Task: estimate the ML-r2SCAN meta-GGA result for an amorphous SiO<sub>2</sub>/HfO<sub>2</sub> stack with an oxide layer whose cations are 50% dysprosium and 50% radium at a combined areal density of 3.6×10¹⁴ cm⁻² (remark: a learned potential made the glass; this method failed a lab check; the HfO2 is largely crystalline).
Answer: shift in threshold voltage -0.767 V

Task: estimate the ML-r2SCAN with HSE06 band edges result for Al on Ge's site in TiGe2O6 (C2/c) (remark: further charges may be stable).
Answer: transition level ε(0/1-) measured from the VBM 1.52 eV

Q: What does ML-r2SCAN+rVV10 with HSE06 band edges give for the trigonal Si<sub>3</sub>N<sub>4</sub>(10-10)/LaCuOSe(102) interface?
A: The barrier height for holes going from Si<sub>3</sub>N<sub>4</sub> to LaCuOSe is -1.59 eV.

Q: What does ML-r2SCAN meta-GGA give for BiPd<sub>9</sub>Ca<sub>2</sub> (#123)?
A: The electron-phonon resistivity at 300 K is 27.2 uOhm cm.

Q: What does ML-r2SCAN meta-GGA give for InGaP<sub>2</sub>(110) covered by TiPdGe?
A: The specific interfacial energy is 0.63 J m⁻².

Q: What does ML-HSE06+SOC give for Ge/ZnS<sub>0.5</sub>Se<sub>0.3125</sub>Te<sub>0.1875</sub>, strained to In<sub>0.1875</sub>Ga<sub>0.8125</sub>P (001) (remark: this method failed a lab check)?
A: The barrier height for electrons going from Ge to ZnS<sub>0.5</sub>Se<sub>0.3125</sub>Te<sub>0.1875</sub> is 0.12 eV.

Task: estimate the ML-r2SCAN meta-GGA result for amorphous Si<sub>0.7</sub>Ca<sub>0.22</sub>P<sub>0.08</sub>O<sub>1.82</sub> (remark: a learned potential made the glass).
Answer: DC dielectric constant 5.73

Q: What does ML-HSE06 hybrid DFT give for Zr<sub>Er</sub> in zircon-type erbium phosphate (remark: further charges may be stable; 4f levels left out)?
A: The transition level ε(0/1-) measured from the VBM is 7.67 eV.

Q: What does ML-r2SCAN meta-GGA give for calcium selenite (#62) (absolute temperature 300 K)?
A: The isotopically pure lattice thermal conductivity is 4.3 W/m·K.

Task: estimate the ML-r2SCAN+rVV10 with HSE06 band edges result for the Ge<sub>2</sub>Sb<sub>2</sub>Te<sub>5</sub>(0001)/Ba<sub>2</sub>ZnSb<sub>2</sub>(010) interface.
Answer: barrier height for holes going from Ge<sub>2</sub>Sb<sub>2</sub>Te<sub>5</sub> to Ba<sub>2</sub>ZnSb<sub>2</sub> -0.35 eV

Task: estimate the ML-r2SCAN+rVV10 result for CaGeTe<sub>2</sub> (#6) (remark: without LO-TO splitting).
Answer: highest-frequency Γ mode without LO–TO splitting 197 cm⁻¹

Task: estimate the ML-r2SCAN meta-GGA result for Pd<sub>6</sub>BBi<sub>2</sub> (#225).
Answer: incompressibility 136 GPa

Q: What does ML-DFT (PBEsol) give for the (011) surface of Y5CoIn2 (Pbam)?
A: The E<sub>vac</sub> − E<sub>F</sub> is 3.27 eV.

Task: estimate the ML-r2SCAN meta-GGA result for the (10-10) surface of Mg3CaRu2O9 (P63/mmc) (from the bulk band edges).
Answer: valence band maximum below the vacuum level 5.35 eV

Task: estimate the ML-HSE06 hybrid DFT result for amorphous As13Ge13Se74 (remark: a learned potential made the glass).
Answer: predicted bandgap energy with band tails omitted 2.32 eV

Task: estimate the ML-r2SCAN meta-GGA result for Ni<sub>12</sub>Ga<sub>8</sub>Al<sub>3</sub>C (#69).
Answer: incompressibility 173 GPa